# Estimates from a network trained on simulations (not simulated directly)

| compound | functional | remark | work of separation W<sub>sep</sub> [J/m²] |
|---|---|---|---|
| film of P-6m2 NbN(10-11) on Pnma CaZrO<sub>3</sub>(001), lattice match 2 | ML-r2SCAN+rVV10 | this method failed a lab check | 2.51 |